Task: estimate the ML-r2SCAN result for YVCo2Sb2 (Pmn21).
Answer: estimated direct gap E_g,dir with spin-orbit coupling included 0.9 eV

Q: What does ML-HSE06 give for BeCdSeS (R3m)?
A: The estimated direct gap E_g,dir with spin-orbit coupling included is 2.3 eV.

Q: What does ML-HSE06 give for Li2YNpTe4 (P2/m)?
A: The estimated direct gap E_g,dir with spin-orbit coupling included is 1.1 eV.

Q: What does ML-HSE06 give for CaCuAs (P63/mmc)?
A: The estimated direct gap E_g,dir with spin-orbit coupling included is 0.8 eV.